Machine-learning estimates, not calculations

1. m-HfO2, W(Hf)-C(i): estimated HSE06 pairing energy for EF = Ev + Eg/2 (isolated defects minus complex) 0.88 eV